Predictions of a model fitted to DFT.

Task: estimate the ML-HSE06+SOC result for the interface of InAs1−xPx (x = 0.5625) with InxGa1−xP (x = 0.8125) (substrate: InP(001)) (remark: this method failed a lab check).
Answer: hole barrier from the first layer into the second 0.22 eV

Q: What does an ML model of the study of a defect (r2SCAN, against HSE06's band edges) give for a P atom occupying a Si lattice site in Be2Al5Si2As9 in C2221 (remark: further charges may be stable)?
A: The defect's formation energy in mid-gap, under the growth that favours it is 1.08 eV.

Q: What does ML-r2SCAN+rVV10 with HSE06 band edges give for a film of Au(111) on Sr2TiO4(001) (K2NiF4 type)?
A: The electron barrier is 2.09 eV.

Task: estimate the ML-r2SCAN with HSE06 band edges result for a Cl atom occupying an O lattice site in Sr2CaO3 in P-3m1 (remark: further charges may be stable).
Answer: transition level above valence band (+1/0) 4.88 eV

Task: estimate the ML-r2SCAN+rVV10 with HSE06 band edges result for orthorhombic Zr3N4(100) covered by hexagonal LiPd(0001) (remark: this method failed a lab check).
Answer: electron barrier 0.30 eV

Q: What does ML-r2SCAN+rVV10 with HSE06 band edges give for the cubic SiGe(110)/tetragonal PbTiO3(100) interface, coincidence cell 2?
A: The valence offset (film less substrate) is 2.18 eV.

Task: estimate the ML-r2SCAN result for ScTiFe4Ga2 in P4/mmm.
Answer: mean linear thermal expansion at 300 K 13.0 ppm/K

Task: estimate the ML model of a dielectric-dependent hybrid+SOC result for the interface of β-AlxIn1−xGaO3 (x = 0.75) with β-(AlxGa1−x)2O3 (x = 0.375) (substrate: β-Al1.25In0.5Ga0.25O3(−201)) (remark: this method failed a lab check).
Answer: hole barrier from the first layer into the second 0.13 eV

Task: estimate the ML-r2SCAN+rVV10 with HSE06 band edges result for a ZrN(100) contact to monolayer BiOBr (remark: this method failed a lab check).
Answer: electron barrier -0.87 eV

Q: What does ML-r2SCAN give for Mo at infinite dilution in fcc Ru?
A: The heat of solution from its element is -0.38 eV.

Q: What does ML-r2SCAN+rVV10 and PBEsol+U give for SrCaHgP2 in Cmc21?
A: The electronic permittivity is 10.6.

Q: What does ML-r2SCAN+rVV10 give for bilayer Td-SnTe2 (remark: this method failed a lab check)?
A: The work of separation is 0.321 J/m².

Task: estimate the ML-r2SCAN result for the (100) surface of BaSrO2 in P21/c (from the bulk band edges).
Answer: ionization potential 3.33 eV

Task: estimate the ML-HSE06 result for Ga8Sn3Te17 in Pm.
Answer: predicted band gap 0.77 eV

Q: What does ML-r2SCAN with hybrid band edges give for the BaO/monolayer MoTe2 insulator-semiconductor interface (remark: a learned potential made the glass; this method failed a lab check)?
A: The electron barrier is 2.16 eV.

Q: What does ML-r2SCAN give for a film of V3Ti on HfSiO4 (remark: a learned potential made the glass)?
A: The unrelaxed work of separation is 2.71 J/m².